Approximate values from a learned model for materials that may not exist (not calculations):

According to ML-r2SCAN+rVV10, ZnSnO3(11-20) (R3c) on a GaN(100) (F-43m) substrate (remark: this method failed a lab check) has a W_sep of 3.87 J m-2.

According to ML-r2SCAN with HSE06 band edges, a sulfur-on-cadmium antisite in HgCd2SeS2 in P3m1, trigonal (remark: further charges may be stable) has an acceptor ionization energy (0/-) of 1.04 eV.

At the ML-r2SCAN level, a dilute Ir impurity in thulium (Tm) in P4_132, cubic shows a solution energy E_sol (elemental solute reference) of -1.45 eV.

At the ML-HSE06 level, the (100) face of Rb4NaNb5O15 in Pm, monoclinic (from the bulk band edges) shows an ionization potential (IP) of 5.02 eV.